Surrogate-model predictions

Pm-3m FeCo(110) on Cmcm ZrSi2(010)
functional: ML-r²SCAN+rVV10
work of separation: 4.65 J/m²

LaN(100) (Fm3̄m) with a Sb₂S₃(100) (Pnma) overlayer
functional: ML-r²SCAN+rVV10
work of separation: 0.67 J/m²

NaMgF₃(010) (Pnma) with a CrB₄(101) (Pnnm) overlayer
functional: ML-r²SCAN+rVV10
remark: this method failed a lab check: work of separation
work of separation: 0.77 J/m²

KZnF₃(110) (Pm3̄m) with a Ru₅Si₃(110) (Pbam) overlayer
functional: ML-r²SCAN+rVV10
remark: this method failed a lab check: work of separation
work of separation: 0.86 J/m²

ZrTe₅(021) (Cmcm) with a TaN(101̄0) (P6̄2m) overlayer
functional: ML-r²SCAN+rVV10
work of separation: 1.84 J/m²

Fm-3m Au(100) on Pm-3n Nb3Ge(100)
functional: ML-r²SCAN+rVV10
work of separation: 3.59 J/m²

Na(110)/YB₂(101̄1) (aluminium diboride type) interface
functional: ML-r²SCAN+rVV10
remark: this method has passed no lab check, and failed one on pairs that react
work of separation: 1.01 J/m²

Pm-3m LaZn(111) on Pmc21 AlGaN2(010) [wurtzite (10-10)]
functional: ML-r²SCAN+rVV10
remark: this method failed a lab check: work of separation
work of separation: 2.07 J/m²

P63/mmc Ho(0001) on Fm-3m HfO2(111)
functional: ML-r²SCAN+rVV10
remark: this method failed a lab check: work of separation
work of separation: 2.14 J/m²

F-43m HfPdSn(100) on P63/mmc MoSe2(0001)
functional: ML-r²SCAN+rVV10
work of separation: 0.74 J/m²

Cu(001)/Ti-terminated Ti₂AlC(0001) (211 MAX type) interface
functional: ML-r²SCAN+rVV10
remark: this method has passed no lab check, and failed one on pairs that react
work of separation: 4.39 J/m²

Ca₄P₂O(001) (I4/mmm) with a Mo₃Te₄(112̄0) (R3̄) overlayer
functional: ML-r²SCAN+rVV10
remark: this method failed a lab check: work of separation
work of separation: 0.65 J/m²

OsAl₂(110) (I4/mmm) with a VRh₃(111) (Pm3̄m) overlayer
functional: ML-r²SCAN+rVV10
remark: this method failed a lab check: work of separation
work of separation: 4.9 J/m²

RbCaF₃(110) (Pm3̄m) with a HfSi(110) (Pnma) overlayer
functional: ML-r²SCAN+rVV10
remark: this method failed a lab check: work of separation
work of separation: 0.97 J/m²

AlAs(100) (F4̄3m) with a CuInS₂(110) (I4̄2d) overlayer
functional: ML-r²SCAN+rVV10
work of separation: 1.2 J/m²

ZrO₂(110) (P2₁/c) with a TaC(100) (Fm3̄m) overlayer
functional: ML-r²SCAN+rVV10
remark: this method failed a lab check: work of separation
work of separation: 1.29 J/m²